orthorhombic Ca$_6$In$_{17}$Ga$_6$Bi$_5$ in #64 by ML-r²SCAN -> Debye temperature from the first moment of the phonon density of states 185 K
orthorhombic Cs$_9$Lu$_4$Sn$_3$Cl$_{27}$ in #62 by ML-r2SCAN+rVV10 -> universal anisotropy index A^U 0.27